ML estimates for possibly hypothetical materials (not calculations):

- La$_{2}$ZrV$_{3}$Sn$_{3}$ (R$\bar{3}$m, no. 166): ML-r²SCAN permittivity at 633 nm (ε1) 7
- ScAu$_{2}$ (I4/mmm, no. 139): ML-r²SCAN permittivity at 633 nm (ε1) 9
- Ni$_{2}$PdS$_{3}$ (R3c, no. 161): ML-r²SCAN permittivity at 633 nm (ε1) -4
- Sc4Zn8CoPtRh2 (Amm2): ML-r²SCAN permittivity at 633 nm (ε1) -4
- ThUSi4Ru10Rh2 (P4/nmm): ML-r²SCAN permittivity at 633 nm (ε1) 0
- La$_{4}$PtSn$_{8}$ (Pmm2, no. 25): ML-r²SCAN permittivity at 633 nm (ε1) 1
- HfZr$_{12}$Bi$_{3}$ (Pmmm, no. 47): ML-r²SCAN permittivity at 633 nm (ε1) -4
- CaSn$_{2}$Ga$_{6}$ (P6/mmm, no. 191): ML-r²SCAN permittivity at 633 nm (ε1) -29
- CaHf$_{2}$ScFe$_{4}$ (Fm$\bar{3}$m, no. 225): ML-r²SCAN permittivity at 633 nm (ε1) -1
- Ti$_{3}$Rh$_{4}$H (P4/mmm, no. 123): ML-r²SCAN permittivity at 633 nm (ε1) 12
- AuZr$_{3}$Rh$_{4}$ (R$\bar{3}$m, no. 166): ML-r²SCAN permittivity at 633 nm (ε1) 5
- Nb$_{3}$Re$_{2}$ (I4/mmm, no. 139): ML-r²SCAN permittivity at 633 nm (ε1) 3
- Ca$_{9}$Lu$_{2}$Th$_{4}$Si$_{10}$Ge$_{5}$ (P2/m, no. 10): ML-r²SCAN permittivity at 633 nm (ε1) 9
- Sr2CaP (P63/mmc): ML-r²SCAN permittivity at 633 nm (ε1) 1
- La$_{3}$Ga$_{2}$Ni$_{2}$Pt$_{4}$Rh$_{4}$ (C2/m, no. 12): ML-r²SCAN permittivity at 633 nm (ε1) -4
- CaPtSi$_{4}$ (C2/m, no. 12): ML-r²SCAN permittivity at 633 nm (ε1) 10